Machine-learning estimates, not calculations

Compound; Space group; System; Functional; Remark; Result
monoclinic HfO2; P21/c; extra, interstitial C atom beside Ta at a Hf site; ML-HSE06; shallow levels aren't counted; (+3/+1) level measured from the valence band maximum 2.72 eV
wurtzite GaN; -; Ga_i defect with the Ta_Ga substitutional defect as its nearest neighbour; ML-HSE06; shallow levels aren't counted; E(+1/0) − E_VBM 3.04 eV
bulk 2H-WSe2; -; substitutional Ca on the W site as a nearest neighbour of Sc at a site normally held by W; surrogate HSE06; shallow levels aren't counted; transition level above valence band (-2/-3) 1.44 eV
Hf0.5Zr0.5O2 in hafnia's polar orthorhombic form, with Hf and Zr in alternate (001) planes; -; C on Zr's site next to interstitial K; surrogate HSE06; shallow levels aren't counted; position of the +2/+1 level above the VBM 0.86 eV
m-ZrO2; -; Al_Zr substitutional defect in the first coordination shell of the C-on-Zr substitution; surrogate HSE06; shallow levels aren't counted; transition level above valence band (+3/+2) 0.47 eV
CuAu-I ordered InGaAs2; -; Se on the As site beside a Br_As substitution, an ordered alloy; estimated HSE06; shallow levels aren't counted; +3/+1 ionization level above the VBM 0.52 eV
α-quartz SiO2; -; hafnium substituting for silicon next to niobium at a silicon site; ML-estimated HSE06; shallow levels aren't counted; transition level above valence band (0/-1) 5.7 eV
rutile SnO2; -; Mg_Sn-Se_O complex; ML-estimated HSE06; shallow levels aren't counted; location of ε(+4/+2) above the valence band edge 0.88 eV
beta-Ga2O3; C2/m; complex of substitutional Ca on the Ga sublattice and P on the O site; estimated HSE06; shallow levels aren't counted; ε(+2/0) − E_V 2.44 eV
4H-SiC; -; 1NN complex of one Cu atom in an interstitial position with O on the C sublattice; surrogate HSE06; shallow levels aren't counted; energy of the 0/-1 transition above the valence band top 3.03 eV
rutile TiO2; -; nearest-neighbor pair of chlorine substituting for oxygen and an arsenic atom occupying a titanium site; ML-HSE06; shallow levels aren't counted; transition level above valence band (+2/0) 2.75 eV
zinc-blende GaSb; -; nearest-neighbor pair of Y in place of one Ga atom and substitutional Na on the Ga sublattice; ML-HSE06; shallow levels aren't counted; thermodynamic 0/-1 level above the valence band 0.12 eV
rhombohedral LaAlO3; -; V_O-C_i complex; ML-predicted HSE06; shallow levels aren't counted; thermodynamic charge transition level (+4/+2) from the valence band 2.14 eV
α-Al2O3; R-3c; Zn on Al's site next to interstitial Cl; ML-estimated HSE06; shallow levels aren't counted; position of the 0/-1 level above the VBM 3.74 eV
InGaZnO4; P2/m; single Se atom replacing O directly beside the Ca-on-Ga substitution, an ordered alloy; estimated HSE06; shallow levels aren't counted; transition level above valence band (+1/0) 1.35 eV
2H-MoS2; P63/mmc; Ga_Mo-Li_Mo pair; ML-predicted HSE06; shallow levels aren't counted; 0/-1 ionization level above the VBM 0.31 eV